Estimates, from a fitted model

For each compound: ML-estimated band gap E_g [electronvolts]; ML-estimated atomic volume Ω [Å³]
Ca<sub>0.057</sub>Eu<sub>0.893</sub>Zn<sub>2</sub>P<sub>2</sub> is 1.27, 20
SrMnS<sub>3</sub> is 1.35, 22
NaLaGeS<sub>4</sub> is 3.28, 24
Ag1.99Cu0.01SiS3 is 2.71, 21
SrYAgS3 is 2.73, 23
Li3Ag9Sn3Bi2Te15 is 0.40, 29
Al<sub>0.84</sub>Ga<sub>0.16</sub>N is 5.43, 10.6
Gd<sub>0.8</sub>Sc<sub>1.2</sub>Se<sub>3</sub> is 1.19, 24
CuAl<sub>0.9</sub>In<sub>0.1</sub>Te<sub>2</sub> is 1.94, 27
CsPbI<sub>2.72</sub>Br<sub>0.28</sub> is 1.84, 45
K6HgSe4 is 2.12, 33
Gd<sub>0.08</sub>Y<sub>0.92</sub>Cl<sub>3</sub> (C2/m, no. 12) is 6.08, 30
Ce<sub>3</sub>Fe<sub>0.07</sub>Cd<sub>0.03</sub>Ga<sub>1.6</sub>S<sub>7</sub> (P6<sub>3</sub>, no. 173) is 2.15, 23
Na<sub>0.65</sub>K<sub>0.35</sub>Ag<sub>2</sub>PS<sub>4</sub> is 2.87, 22
NaScP<sub>2</sub>S<sub>7</sub> is 2.48, 23
Cs<sub>3</sub>Fe<sub>2</sub>S<sub>4</sub> is 1.46, 31
Tl<sub>2</sub>Fe<sub>3</sub>F<sub>11</sub> is 3.17, 15.0
Mn<sub>0.85</sub>Cu<sub>0.15</sub>O is 2.37, 11.0
NiS<sub>0.3</sub>Se<sub>0.7</sub>O<sub>3</sub> is 3.74, 11.6
Zn<sub>2</sub>Ta<sub>0.95</sub>Ti<sub>0.05</sub>N<sub>3</sub> is 2.66, 12.6
Sm<sub>2</sub>Se<sub>4</sub>O<sub>11</sub> is 4.45, 14.7
ZnGa<sub>2</sub>Ag<sub>2</sub>S<sub>5</sub> is 2.66, 21
CdHg<sub>3</sub>(SCl<sub>2</sub>)<sub>2</sub> is 2.68, 26
Cu<sub>3</sub>NbS<sub>3.5</sub>Se<sub>0.5</sub> is 2.46, 20
Rb3NbSe4 is 2.55, 36
Li6AsS5Cl is 2.93, 18.8
MgAg<sub>2</sub>HfSe<sub>4</sub> is 1.72, 24
BaMn<sub>1.9</sub>Zn<sub>0.1</sub>O<sub>3</sub> is 3.12, 14.2
Sc<sub>0.4</sub>Ga<sub>0.6</sub>N is 3.65, 12.0
PtBr2 is 1.87, 27
Cs<sub>2</sub>Cd<sub>3</sub>I<sub>8</sub> is 3.29, 44
VNb<sub>2</sub>O<sub>9</sub> is 2.43, 15.3